Crystal & Theory & Remark & Work of separation [J m-2] \\
\hline
P63/mmc InGaO3(0001) on Fm-3m BaTe(100) & ML-r²SCAN+rVV10 & this method failed a lab check & 0.80 \\